Values estimated by a neural network for materials that may not exist.

* amorphous Zn11Ta54S35: ML-r2SCAN+rVV10 (remark: a learned potential made the glass) ρ 11.5 g/cm3
* GaAl₂BN₄ (P4₂/mmc, no. 131): ML-r2SCAN meta-GGA static dielectric constant ε0 10
* AlInFeCl₇ (R3m, no. 160): ML-HSE06 hybrid DFT estimated bandgap 2.2 eV
* In₀.₂₅Ga₀.₇₅As₀.₁₈₇₅Sb₀.₈₁₂₅–ZnS₀.₂₅Se₀.₅₆₂₅Te₀.₁₈₇₅ heterointerface (substrate: InP(001)): ML-HSE06 + spin-orbit coupling (remark: this method failed a lab check) valence band step from ZnS₀.₂₅Se₀.₅₆₂₅Te₀.₁₈₇₅ to In₀.₂₅Ga₀.₇₅As₀.₁₈₇₅Sb₀.₈₁₂₅ 1.3 eV